# Neural-network predictions for materials that may not exist (not simulated directly)

We ran ML-r2SCAN+rVV10 on the (10-10) surface of Nb2CoAl [P-62m] and found that its surface energy per unit area is 2.54 J/m^2. We ran ML-r2SCAN+rVV10 on orthorhombic Mg2O4S2 [No. 19] and found that its average electron effective mass is 1.67 mₑ.